Approximate values from a learned model (not calculations).

## Hf1 O8 Si1 Sn2 [I-42m, No. 121]
ML-DFT-HSE06 results
predicted E_gap: 4.19 eV

## MgTi2O5 [P21]
ML-DFT-HSE06 results
predicted E_gap: 4.45 eV

## Al7 Gd1 N8 [Cm, No. 8]
ML-DFT-HSE06 results
predicted E_gap: 4.48 eV

## Na3Al2NpS6 [C2/m]
ML-DFT-HSE06 results
predicted E_gap: 2.31 eV

## Ag2 Cl8 Pd1 [C2/m, No. 12]
ML-DFT-HSE06 results
predicted E_gap: 1.65 eV

## K4H10C11N2Cl4 [P-1]
ML-DFT-HSE06 results
predicted E_gap: 4.04 eV

## Al5 H1 N5 Na1 O1 [C2/m, No. 12]
ML-DFT-HSE06 results
predicted E_gap: 4.81 eV

## C9H5ClN2OS [P-1, No. 2]
ML-DFT-HSE06 results
predicted E_gap: 3.25 eV

## Mg4Ba4O11 [Pmm2]
ML-DFT-HSE06 results
predicted E_gap: 3.48 eV

## Cd24 Hg5 Se30 Sn1 [C2, No. 5]
ML-HSEsol results
predicted E_gap: 0.69 eV

## N5 Ni5 V2 [P-1, No. 2]
ML-DFT-HSE06 results
predicted E_gap: 0.00 eV

## Ga2 Ge1 O5 [Pnma, No. 62]
ML-DFT-HSE06 results
predicted E_gap: 4.48 eV

## CaMnSn2O7 [C2]
ML-DFT-HSE06 results
predicted E_gap: 2.93 eV

## Ag2 Mg1 S3 Se1 Si1 [Cm, No. 8]
ML-DFT-HSE06 results
predicted E_gap: 2.34 eV

## C1 O22 Si2 Sn6 Ti2 [P-1, No. 2]
ML-DD-r2SCANH with spin-orbit coupling results
predicted E_gap: 5.07 eV

## Ag2 As1 Bi4 Cs8 Na2 P1 [C2/m, No. 12]
ML-DFT-HSE06 results
predicted E_gap: 1.01 eV